Surrogate-model predictions

crystal & space group & case & theory & result \\
\hline
ZrO2 & P21/c & hafnium migration by the interstitial mechanism, monoclinic, charge +3 & surrogate r2SCAN & migration barrier 2.37 eV \\
GeO2 & P42/mnm & migration of interstitial indium, rutile, charge +1 & estimated HSE06 & energy barrier for diffusion (excluding formation) 0.66 eV \\
SiC & P63mc & Mo migration by the interstitial mechanism, 4H, charge +3 & ML-HSE06 & hopping barrier for long-range diffusion 3.02 eV \\
ZnSe & F-43m & Ti_Zn with a neighbouring V_Zn [0], zinc-blende & ML-predicted r2SCAN & migration energy 1.55 eV \\